Machine-learning estimates, not calculations

{"formula": "4H-SiC", "case": "C on Si's site next to Ti on Si's site", "xc": "ML-predicted HSE06", "complex binding energy for total charge -1 [eV]": 0.26}